{"formula": "amorphous Ni37Fe29B23Ga11", "xc": "ML-DFT (r2SCAN)", "remark": "a learned potential made the glass", "density [g cm⁻³]": 7.82}
{"formula": "amorphous barium-tellurium (27 at.% Ba and 73 at.% Te)", "xc": "ML-r2SCAN+rVV10", "remark": "a learned potential made the glass", "density [g cm⁻³]": 5.47}
{"formula": "amorphous Ta/Zr/Si-doped HfO2 (9 cation % Ta, 7 cation % Zr and 7 cation % Si)", "xc": "ML-r2SCAN+rVV10", "remark": "a learned potential made the glass", "density [g cm⁻³]": 8.62}
{"formula": "amorphous (Hf0.91Si0.09)O2", "xc": "ML-r2SCAN+rVV10", "remark": "a learned potential made the glass", "density [g cm⁻³]": 8.87}
{"formula": "amorphous gallium-germanium (14 at.% Ga and 86 at.% Ge)", "xc": "ML-r2SCAN+rVV10", "remark": "a learned potential made the glass", "density [g cm⁻³]": 5.39}
{"formula": "amorphous Al-Mg-Sn-O (cation ratio Al:Mg:Sn = 71:24:5)", "xc": "ML-r2SCAN+rVV10", "remark": "a learned potential made the glass", "density [g cm⁻³]": 3.36}
{"formula": "amorphous Zr87Sr13 oxide", "xc": "ML-r2SCAN+rVV10", "remark": "a learned potential made the glass", "density [g cm⁻³]": 5.31}
{"formula": "amorphous La-doped P2O5 (21 cation % La)", "xc": "ML-r2SCAN+rVV10", "remark": "a learned potential made the glass", "density [g cm⁻³]": 3.33}
{"formula": "amorphous Zr12Mg11.2Al9.5Hf8.7O42.2N16.4", "xc": "ML-r2SCAN+rVV10", "remark": "a learned potential made the glass", "density [g cm⁻³]": 5.55}
{"formula": "amorphous Sn-Hf-Zn-O (cation ratio Sn:Hf:Zn = 59:32:9)", "xc": "ML-r2SCAN+rVV10", "remark": "a learned potential made the glass", "density [g cm⁻³]": 7.45}
{"formula": "amorphous B60Si23Mg17 oxide", "xc": "ML-r2SCAN+rVV10", "remark": "a learned potential made the glass", "density [g cm⁻³]": 2.14}
{"formula": "amorphous titanium-yttrium-selenium (65 at.% Ti, 5 at.% Y and 30 at.% Se)", "xc": "ML-r2SCAN+rVV10", "remark": "a learned potential made the glass", "density [g cm⁻³]": 4.93}